Surrogate-model predictions

At the surrogate HSE06 level, lithium in place of one gallium atom paired with a vacancy on the gallium site in zinc-blende GaP (remark: shallow levels aren't counted) shows a transition level above valence band (-3/-4) of 1.51 eV.
According to estimated HSE06, F on C's site next to a vacancy of Si in beta-SiC (remark: shallow levels aren't counted) has a transition level for +1/0 relative to the VBM of 1.48 eV.
At the ML-predicted HSE06 level, a complex of In substituting for Al and a Si atom occupying an Al site in corundum (Al2O3) (remark: shallow levels aren't counted) shows a ε(-1/-3) − E_V of 7.62 eV.
At the estimated HSE06 level, S on Si's site next to Ti on Si's site in c-Si (remark: shallow levels aren't counted) shows a transition level above valence band (+1/0) of 0.73 eV.
According to estimated HSE06, K at an interstitial site adjacent to Zr on the Hf sublattice in monoclinic HfO2 (remark: shallow levels aren't counted) has a thermodynamic 0/-1 level above the valence band of 5.48 eV.
According to estimated HSE06, the C_P-Ca_In complex in zinc-blende InP (remark: shallow levels aren't counted) has a ε(-1/-2) − E_V of 0.45 eV.
At the estimated HSE06 level, B on the Ga sublattice in the first coordination shell of Mn substituting for Ga in zinc-blende GaAs (remark: shallow levels aren't counted) shows a transition level above valence band (0/-1) of 0.35 eV.
At the estimated HSE06 level, tantalum substituting for zirconium paired with a Co_i interstitial in monoclinic ZrO2 (remark: shallow levels aren't counted) shows a thermodynamic charge transition level (0/-1) from the valence band of 4.81 eV.
At the estimated HSE06 level, Sn occupying one Cu site immediately neighbouring Re substituting for Cu in cuprite Cu2O (remark: shallow levels aren't counted) shows a transition level above valence band (+3/+2) of 0.15 eV.
At the ML-estimated HSE06 level, interstitial Li next to interstitial Ni in bulk 2H-WSe2 (remark: shallow levels aren't counted) shows a +2/+1 charge-state transition energy above the VBM of 0.34 eV.
According to surrogate HSE06, a B atom occupying a Ga site next to interstitial H in zinc-blende GaSb (remark: shallow levels aren't counted) has a (+1/-1) level measured from the valence band maximum of 0.29 eV.
At the estimated HSE06 level, a complex of germanium substituting for carbon and a Pt_C substitution in cubic diamond (C) (remark: shallow levels aren't counted) shows a thermodynamic +2/+1 level above the valence band of 0.49 eV.
At the ML-predicted HSE06 level, interstitial Cl paired with N occupying one O site at nearest-neighbour distance in sinoite (Si2N2O) (remark: shallow levels aren't counted) shows a 0/-2 level relative to the VBM of 3.88 eV.
According to ML-predicted HSE06, the As_N-Sb_Al complex in wurtzite AlN (remark: shallow levels aren't counted) has a E(+2/+1) − E_VBM of 3.49 eV.
At the estimated HSE06 level, S on O's site next to Sn on Ge's site in argutite (GeO2) (remark: shallow levels aren't counted) shows a thermodynamic +2/0 level above the valence band of 0.88 eV.
According to estimated HSE06, Hf on Si's site next to In on Si's site in beta-Si3N4 [P63/m] (remark: shallow levels aren't counted) has a +1/0 ionization level above the VBM of 0.07 eV.
At the ML-HSE06 level, Ga on N's site next to Sc on B's site in h-BN [P63/mmc] (remark: shallow levels aren't counted) shows a E(+1/0) − E_VBM of 2.48 eV.
At the ML-estimated HSE06 level, a complex of a Sc_Ti substitution and tantalum in place of one titanium atom in anatase TiO2 [I41/amd] (remark: shallow levels aren't counted) shows a transition level above valence band (+1/0) of 0.75 eV.
At the surrogate HSE06 level, one W atom in place of a host In atom directly beside substitutional Hf on the In site in bixbyite In2O3 (remark: shallow levels aren't counted) shows a +4/+3 level, VBM-referenced of 2.22 eV.
According to surrogate HSE06, the complex formed by the vanadium interstitial and a B-for-Mg substitution in B1 MgO (remark: shallow levels aren't counted) has a double acceptor level (-1/-2) above Ev of 6.44 eV.
At the ML-HSE06 level, the Zn_B-Cl_i pair in zinc-blende BAs (remark: shallow levels aren't counted) shows a ε(0/-1) − E_V of 1.41 eV.
At the ML-HSE06 level, the first-neighbour pair formed by a single Ca atom replacing Sn and one Mg atom in place of a host Sn atom in rutile SnO2 (remark: shallow levels aren't counted) shows a (-2/-3) level measured from the valence band maximum of 2.09 eV.
At the ML-predicted HSE06 level, the Fe_Ga-Hf_Ga pair in wurtzite GaN [P63mc] (remark: shallow levels aren't counted) shows a ε(+1/0) referenced to the valence band edge of 2.14 eV.
According to ML-estimated HSE06, In in place of one Zn atom next to a C interstitial in sphalerite ZnSe (remark: shallow levels aren't counted) has a E(0/-1) − E_VBM of 2.37 eV.